compound  symmetry  functional  result
ScNb2TlAg2O9  R3c  ML-r2SCAN  mean linear CTE at 300 K 9.0 ppm/°C
Mn3Sn3Pd8Au4  F-43m, cubic  ML-r²SCAN, quasi-harmonic to first order  average linear CTE at 300 K (r2SCAN) 16.5 ppm/°C
Cr2FeC2  Cmcm  ML-r²SCAN, quasi-harmonic to first order  average linear CTE at 300 K (r2SCAN) 7.5 ppm/°C
Sr2P2TeO9  P-1, triclinic  ML-r2SCAN  mean linear CTE at 300 K 11.6 ppm/°C
MgZrRu2  Fm-3m, cubic  ML-r²SCAN, quasi-harmonic to first order  average linear CTE at 300 K (r2SCAN) 8.7 ppm/°C
GaRuBe  Ima2, orthorhombic  ML-r²SCAN, quasi-harmonic to first order  average linear CTE at 300 K (r2SCAN) 8.9 ppm/°C
BaSrPd  R3m  ML-r²SCAN, quasi-harmonic to first order  average linear CTE at 300 K (r2SCAN) 16.2 ppm/°C
La3Rb2N6  I4/mmm  ML-r2SCAN  mean linear CTE at 300 K 18.2 ppm/°C
PtSn3O3(O2)  Pc, monoclinic  ML-r2SCAN  mean linear CTE at 300 K 7.1 ppm/°C
Sr2CaUN4  P2/m, monoclinic  ML-r²SCAN, quasi-harmonic to first order  average linear CTE at 300 K (r2SCAN) 10.7 ppm/°C
La2Au3Sb  Pmm2, orthorhombic  ML-r²SCAN+rVV10, quasi-harmonic to first order  average linear CTE at 300 K (r2SCAN) 12.1 ppm/°C
Tm2CoSi  Amm2, orthorhombic  ML-r²SCAN, quasi-harmonic to first order  average linear CTE at 300 K (r2SCAN) 10.5 ppm/°C
Al5C3N  P6_3/mmc, hexagonal  ML-r2SCAN  mean linear CTE at 300 K 6.2 ppm/°C
BeO  P6_3mc, hexagonal  ML-r²SCAN, quasi-harmonic to first order  average linear CTE at 300 K (r2SCAN) 4.9 ppm/°C
Ti3Au2C2  P-3m1, trigonal  ML-r²SCAN, quasi-harmonic to first order  average linear CTE at 300 K (r2SCAN) 9.9 ppm/°C
LaGdSiO5  P-1, triclinic  ML-r2SCAN  mean linear CTE at 300 K 7.8 ppm/°C